We used a machine-learned model to estimate what the named method would give for every value below; these are not calculations or measurements. Some random noise has been added.

In this work, the impurity-modified work of separation for the Sb(0001)-on-Si-ended W5Si3-type W5Si3(110) interface carrying 1.3e15 Cl atoms per square centimetre (remark: this method has passed no lab check, and failed one on pairs that react) at the surrogate r2SCAN+rVV10 level is 1.4 J/m2.
When the interface between Cr(110) and HfO2(101) (tetragonal zirconia structure) containing a sheet density of 8.0e14 B atoms per cm² (remark: this method failed a lab check: a work of adhesion's change between two substrates) is treated with surrogate r2SCAN+rVV10, the relaxed separation work (lower of the values for leaving the impurity on the film or on the substrate) is 1.4 J/m2.
Property: relaxed separation energy per unit area; system: Pd(001) on PtCoO2(01-12) (delafossite structure) with a sheet density of 5.8e14 C atoms per cm² between them (remark: this method has passed no lab check, and failed one on pairs that react); surrogate r2SCAN+rVV10 value: 1.3 J/m².
Question: For Cd(0001) on rhenium diboride-type ReB2(10-10) with 4.6e14 atoms/cm² of N between them (remark: this method has passed no lab check, and failed one on pairs that react), what is the work of separation after relaxation in surrogate r2SCAN+rVV10? Answer: about 1.79 J/m².
Density functional theory with surrogate r2SCAN puts the work of separation for Na(110) on B-ended TiB2(0001) (aluminium diboride structure) with 4.2e14 N atoms per square centimetre where the two meet (remark: not checked against measurements) at about 2.2 J/m2.
Surrogate r2SCAN+rVV10 predicts the interfacial work of separation (both surfaces relaxed, impurity retained by the one that binds it more strongly) for wurtzite-type AlN(11-20) covered first with 0.86 ML of Mg and then with Sb(0001) (remark: this method failed its lab check) to be 1.3 J/m2.
For the Ga(010)/WSi-ended W5Si3-type W5Si3(110) stack with 3.0 atoms of Zr per square nanometre between the layers (remark: not checked against measurements), the surrogate r2SCAN relaxed work of separation (cost per unit area of detaching the film, with the impurity on the more favourable face) is 3.0 J/m2.
Question: For the Ag(001)-on-SnO2(110) (rutile structure) interface carrying S impurities at 3.5e14 cm⁻² (remark: this method failed a lab check: a work of adhesion's change between two substrates), what is the work of separation after relaxation in surrogate r2SCAN+rVV10? Answer: 1.1 J/m2.
Here the work of adhesion (energy per area to part the interface into relaxed surfaces, leaving the impurity where the energy is lower) for Fe(110) bonded to NiGe(011) (MnP structure) with H impurities at 1.2e15 cm⁻² in between (remark: this method has passed no lab check, and failed one on pairs that react) is given by surrogate r2SCAN+rVV10 as 1.9 J/m².
Surrogate r2SCAN | Ta(110) bonded to Al-ended Ti2AlN(0001) (211 MAX structure) with Cl at a coverage of 1/2 ML in between (remark: not checked against measurements) | work of separation (relaxed, with the impurity staying on whichever surface gives the lower energy) | 0.1 J/m²
For an overlayer of CuAu(101) on C49-type TiSi2(010) with 11.2 atoms of S per square nanometre at the buried interface (remark: this method has passed no lab check, and failed one on pairs that react), we find the surrogate r2SCAN+rVV10 work of separation (relaxed separated slabs minus the joined interface, per unit area, with the impurity on its preferred side) to be 0.9 J/m².
The value we adopt for the surrogate r2SCAN relaxed work of separation (cost per unit area of detaching the film, with the impurity on the more favourable face) of Ir(111) bonded to anti-CdI2-type Ta2C(0001) with 12.0 B atoms per square nanometre in between (remark: not checked against measurements) is 4.54 J/m².
The entry for Ti(0001) in contact with rutile-type SnO2(110) across an interface containing F at a coverage of 0.50 ML (remark: this method failed a lab check: a work of adhesion's change between two substrates) records the surrogate r2SCAN+rVV10 relaxed work of adhesion as about 4.9 J/m².
With the surrogate r2SCAN functional, the relaxed work of separation (cost per unit area of detaching the film, with the impurity on the more favourable face) for the NiAl(110)-on-α-MoB-type WB(112) interface carrying 4.3e14 atoms/cm² of C (remark: not checked against measurements) works out to 2.3 J/m².
With exchange and correlation described by surrogate r2SCAN+rVV10, the relaxed work of separation for Mo(110)/rhombohedral perovskite-type LaAlO3(10-10) with 8.6 B atoms per square nanometre between film and substrate (remark: this method failed a lab check: a work of adhesion's change between two substrates) is about 1.3 J/m2.
